formula  symmetry  case  method  ionisation energy [eV]
MgBeTe2  I-42d  (102) surface, from the bulk band edges  ML-hybrid DFT (HSE06)  6.0
Li<sub>2</sub>SeO<sub>4</sub>·H<sub>2</sub>O  P2<sub>1</sub>, no. 4  (001) surface plane, from the bulk band edges  ML-DFT (r2SCAN)  7.9
Pb<sub>7</sub>PdCr<sub>8</sub>O<sub>32</sub>  P1, no. 1  (1-11) surface plane, from the bulk band edges  ML-hybrid DFT (HSE06)  7.6
Li<sub>2</sub>Ag<sub>4</sub>Te<sub>3</sub>  P-3m1, no. 164  (10-10) surface plane, from the bulk band edges  ML-r²SCAN+rVV10  4.6